Predictions of a model fitted to DFT for known or invented materials

We ran ML-r2SCAN with HSE06's shift on aluminum hafnium silicon oxynitride glass (Hf/(Al+Hf+Si) = 0.25, Si/(Al+Hf+Si) = 0.1, N/(N+O) = 0.1) (remark: a learned potential made the glass; this method failed a lab check) and found that its estimated Tauc-plot optical bandgap is 5.12 eV.

When Os(0001)/LaAlO₃(11−20) (rhombohedral perovskite type) is calculated with ML-r2SCAN+rVV10 with HSE06 band edges, the ΦBn is 1.89 eV.

We ran ML-r2SCAN+rVV10 on amorphous Si52Ge13La35 (remark: a learned potential made the glass) and found that its ρ is 5.38 g/cm^3.

When Os(0001)/CdF₂(111) (fluorite type) is calculated with ML-r2SCAN+rVV10 with HSE06 band edges, the ΦBn is 0.74 eV.

We ran ML-r2SCAN on an YCo₃ contact to AlN(0001) and found that its interfacial energy per unit area (γ_int) is 1.82 J m⁻².

When Te₀.₇₇Se₀.₁₇Ge₀.₀₆ glass is calculated with ML-r2SCAN with HSE06's shift (remark: a learned potential made the glass; this method failed a lab check), the estimated Tauc-plot optical bandgap is 0.60 eV.

We ran ML-r2SCAN+rVV10 on the orthorhombic CoGe₂(110)/orthorhombic ScAlN₂(010) [wurtzite (10-10)] interface (remark: this method failed a lab check) and found that its ideal work of separation (W_sep) is 2.26 J m⁻².

We ran ML-r2SCAN+D3 on S₀.₅₄As₀.₃₅Si₀.₁₁ glass (remark: a learned potential made the glass) and found that its estimated band gap excluding tail states is 2.18 eV.

We ran ML-r2SCAN+rVV10 on orthorhombic Be13 Cu2 Te14 [P222₁, No. 17] and found that its mean κ_lat at 300 K with no phonon–isotope scattering (r2SCAN phonon BTE) is 4.8 W m⁻¹ K⁻¹.

We ran ML-r2SCAN+rVV10 on S₀.₃₇Sb₀.₃Ge₀.₁₈Te₀.₁₅ glass (remark: a learned potential made the glass) and found that its ρ is 4.59 g/cm^3.

When the (010) facet of monoclinic Bi1 Ca1 O5 Ta1 [P2₁, No. 4] is calculated with ML-r2SCAN, the surface energy σ is 0.82 J m⁻².

We ran ML-r2SCAN on orthorhombic Al3 Ho2 Mn1 Si9 Ti4 [I2₁2₁2₁, No. 24] and found that its Drude plasma frequency is 2.30 eV.

When monoclinic Cl2 F1 Rb1 Sn1 [P2₁/m, No. 11] is calculated with ML-r2SCAN+rVV10, the mh is 1.77 m_0.

When hafnium titanium boron oxynitride glass (Ti/(Hf+Ti+B) = 0.2, B/(Hf+Ti+B) = 0.09, N/(N+O) = 0.05) is calculated with ML-r2SCAN (remark: a learned potential made the glass), the zero-frequency dielectric constant is 19.9.

When InAs₁₋ₓPₓ (x = 0.75)/Hg₀.₅₆₂₅Zn₀.₄₃₇₅S₀.₈₁₂₅Te₀.₁₈₇₅, coherently strained to (001)-oriented GaSb is calculated with ML-HSE06 + SOC (remark: this method failed a lab check), the valence band offset Ev(InAs₀.₂₅P₀.₇₅) − Ev(Hg₀.₅₆₂₅Zn₀.₄₃₇₅S₀.₈₁₂₅Te₀.₁₈₇₅) is 0.09 eV.

When Te₀.₆₂Ge₀.₂₄Si₀.₁₄ glass is calculated with ML-r2SCAN (remark: a learned potential made the glass), the zero-frequency dielectric constant is 18.2.

We ran ML-r2SCAN with HSE06 band edges on a VIr₃ contact to InGaP₂(001) (remark: this method failed a lab check) and found that its ΦBn is 0.77 eV.

When KNa2BO3 [C2/m] is calculated with ML-r2SCAN (remark: without LO-TO splitting), the highest phonon wavenumber at q = 0 (without LO–TO splitting) is 1251 cm⁻¹.

We ran ML-r2SCAN on the (01-12) surface of Zn2Ga3CrO8 [R-3m] and found that its ionization potential (IP) is 5.56 eV.

When Ga4Si3O12 [I4122] is calculated with ML-r2SCAN, the B0 is 198 GPa.

When monoclinic K6 Lu1 O15 Pb3 Sc3 [Pc, No. 7] is calculated with ML-r2SCAN, the static dielectric constant is 16.0.

We ran ML-HSE06 on orthorhombic C3 Co1 Fe2 N9 Ra5 [Cmc2₁, No. 36] and found that its high-frequency dielectric constant is 5.42.

When largely disordered AlHf on amorphous ZrO2 with 7 O/nm² between them is calculated with ML-r2SCAN (remark: a learned potential made the glass), the work of separation W_sep without relaxation is 3.36 J m⁻².

When rhombohedral Ca1 F6 Ge1 [R-3, No. 148] is calculated with ML-r2SCAN+rVV10, the mh is 16.1 m_0.

We ran ML-r2SCAN+rVV10 on amorphous Si56Zr44 oxide (remark: a learned potential made the glass) and found that its elastic modulus is 82 GPa.

We ran ML-r2SCAN+U on monoclinic Cr1 Hg1 O4 [C2/c, No. 15] and found that its B0 is 35.9 GPa.

We ran ML-r2SCAN+rVV10 on the Mo(110)/single-layer InSe contact and found that its ideal work of separation (unrelaxed) is 4.13 J m⁻².

When S₀.₇₆In₀.₁₇Ge₀.₀₇ glass is calculated with ML-r2SCAN+rVV10 (remark: a learned potential made the glass), the ρ is 3.16 g/cm^3.

When tetragonal Cu1 Na2 P1 S4 [I-4, No. 82] is calculated with ML-r2SCAN, the G is 11.2 GPa.

When W(110)/TaSi₂(10−11) (C40 type) is calculated with ML-r2SCAN+rVV10 (remark: this method failed a lab check), the separation work is 4.46 J m⁻².

We ran ML-r2SCAN+rVV10 with HSE06 band edges on Fm-3m NbC(100) on P-1 In4Sn3O12(01-1) (remark: this method failed a lab check) and found that its ΦBn is -0.44 eV.

We ran ML-r2SCAN+rVV10 with HSE06 band edges on a tetragonal WO₃(001)/tetragonal InGaAs₂(001) [zincblende (100)] stack and found that its valence band offset Ev(WO₃) − Ev(InGaAs₂) is -2.44 eV.